Estimates, from a fitted model

For each compound: ML-estimated Debye temperature [K]; ML-estimated highest Γ-point phonon frequency [THz]; ML-estimated heat of formation [eV/atom]; ML-estimated rigidity modulus [GPa]
ScC 726, 22, -0.71, 100
LiEuAs 272, 8.8, -1.2, 34
P4/nmm LaFe0.06Co0.94AsO 332, 14, -2.0, 49
EuPPd 243, 7.6, -1.2, 40
YbGa2Ir3 276, 8.2, -0.65, 78
Cr2NC 763, 22, -0.39, 170
TbOs4Sb12 265, 6.9, -0.23, 58
TaGeRh 352, 8.3, -0.61, 90
Re3Si6.9Ga0.1 558, 14, -0.30, 150
VNi 448, 7.9, -0.13, 80
Se7Al3 215, 13, -0.79, 15
ZrAuGa 321, 6.6, -0.67, 67
Tm(TlTe)3 126, 4.4, -0.69, 14
La3Ni1.89Sn6.79Si0.21 252, 6.8, -0.69, 36
DyPd2Ga3 310, 7.8, -0.80, 54
Cu0.99Rh0.01 345, 7.6, 0.00, 48
Ta2TiAlC2 512, 20, -0.75, 140
La3Ni2B2O3 350, 24, -2.0, 58
SrMn2 241, 7.0, 0.09, 23
Mg0.02Fe2.98P 411, 13, -0.36, 68
Ti0.92Nb0.08 330, 8.0, -0.02, 38
ZnPd2As2 237, 7.4, -0.41, 30
CaFe2Zn3 327, 8.1, -0.15, 40
LaSrNiS4 292, 11, -1.8, 31